NiS (P6₃/mmc) | ML-r²SCAN (remark: without LO-TO splitting) | top optical phonon 331 cm⁻¹
WRh₆Sn (P4/mmm) | ML-r²SCAN (remark: without LO-TO splitting) | top optical phonon 240 cm⁻¹
In₈Ag₈TeSe₃O₁₂ (P6₃/m) | ML-r2SCAN+rVV10 (remark: without LO-TO splitting) | top optical phonon 596 cm⁻¹
CdGe₂O₅ (C2/c) | ML-r²SCAN (remark: without LO-TO splitting) | top optical phonon 846 cm⁻¹
Cl₁₆S₇ (Fmm2) | ML-r²SCAN (remark: without LO-TO splitting) | top optical phonon 532 cm⁻¹
C₁₀H₁₁NO₃S (P-1) | ML-r²SCAN (remark: without LO-TO splitting) | top optical phonon 3228 cm⁻¹
InAu₂Ge₂ (Immm) | ML-r²SCAN (remark: without LO-TO splitting) | top optical phonon 183 cm⁻¹
Mn(H₃PO₄)₂(H₂PO₄)₂ (P-1) | ML-r2SCAN+U+rVV10 (remark: without LO-TO splitting) | top optical phonon 3509 cm⁻¹
La2Mg2Sb3 (C2/m) | ML-r2SCAN+rVV10 (remark: without LO-TO splitting) | top optical phonon 265 cm⁻¹
LiHf₃NbAu₂S₁₀ (P1) | ML-r²SCAN (remark: without LO-TO splitting) | top optical phonon 403 cm⁻¹
LaScO₃ (P4/ncc) | ML-B3LYP (remark: without LO-TO splitting) | top optical phonon 698 cm⁻¹
Cd₂GaCr₃S₈ (P-1) | ML-r²SCAN (remark: without LO-TO splitting) | top optical phonon 374 cm⁻¹
SBr₂ (P2₁2₁2₁) | ML-r2SCAN+rVV10 (remark: without LO-TO splitting) | top optical phonon 417 cm⁻¹
BaLaH₈IrPt (Immm) | ML-HSEsol (remark: without LO-TO splitting) | top optical phonon 2296 cm⁻¹
BaGa₂O₄ (Cm) | ML-r²SCAN (remark: without LO-TO splitting) | top optical phonon 790 cm⁻¹
RhSn₂ (Fm-3m) | ML-r²SCAN (remark: without LO-TO splitting) | top optical phonon 160 cm⁻¹
Ca2Hf5Ag6Sn8 (R-3) | ML-r²SCAN (remark: without LO-TO splitting) | top optical phonon 197 cm⁻¹
CaGa2P2PdO10 (P-1) | ML-r²SCAN (remark: without LO-TO splitting) | top optical phonon 1106 cm⁻¹
Ba₂Mg₂GeSi (P4mm) | ML-r²SCAN (remark: without LO-TO splitting) | top optical phonon 270 cm⁻¹
K₄Y₃ThS₈ (R-3m) | ML-r2SCAN+rVV10 (remark: without LO-TO splitting) | top optical phonon 283 cm⁻¹
Ca₃TlZn₃O₈ (P6₃/mmc) | ML-r²SCAN (remark: without LO-TO splitting) | top optical phonon 614 cm⁻¹
AgCuZrNbO₆ (R3) | ML-HSE (remark: without LO-TO splitting) | top optical phonon 843 cm⁻¹
Ca₂V₃Cu₁₂Ni₉ (Immm) | ML-r²SCAN (remark: without LO-TO splitting) | top optical phonon 340 cm⁻¹
CuHfSbBr (Pmc21) | ML-r²SCAN (remark: without LO-TO splitting) | top optical phonon 222 cm⁻¹
CdSrFeNbO₆ (F-43m) | ML-PBE0 (remark: without LO-TO splitting) | top optical phonon 840 cm⁻¹
BaMg₂MnH₈ (P-3m1) | ML-r²SCAN (remark: without LO-TO splitting) | top optical phonon 1752 cm⁻¹
Sr₂WO₄S (Pbcm) | ML-r²SCAN (remark: without LO-TO splitting) | top optical phonon 932 cm⁻¹
Fe₂Ni₆GeO₁₀ (Aem2) | ML-r2SCAN+U (remark: without LO-TO splitting) | top optical phonon 639 cm⁻¹
ZnCu₃Ni₇P₂SeO₂₁ (P3m1) | ML-r2SCAN+U (remark: without LO-TO splitting) | top optical phonon 1013 cm⁻¹
BaNa₄SrRu₂Cl₁₆ (P2/m) | ML-r²SCAN (remark: without LO-TO splitting) | top optical phonon 346 cm⁻¹
Cs₄Li₂Ag₇Ir₂Cl₁₆F₁₀ (Amm2) | ML-r²SCAN (remark: without LO-TO splitting) | top optical phonon 527 cm⁻¹
Ti3AlMn2 (P63/mmc) | ML-r²SCAN (remark: without LO-TO splitting) | top optical phonon 349 cm⁻¹